{"compound": "film of platinum (111) on lithium metasilicate (100) (lithium metasilicate type)", "method": "ML-r²SCAN+rVV10 with HSE06 band edges", "n-type barrier height [eV]": 4.50}
{"compound": "Rb₂CdSnS₄", "space_group": "I-42m, no. 121", "method": "ML-HSEsol", "electronic dielectric constant": 4.24}
{"compound": "amorphous Si65Mg25Ti10 oxynitride with 38% N", "method": "ML-r2SCAN", "remark": "a learned potential made the glass", "formation energy E_f [eV per atom]": -2.19}
{"compound": "Cr₄SiBi₂", "space_group": "I4/mcm, no. 140", "method": "ML-r2SCAN", "estimated electronic band gap [eV]": 0.00}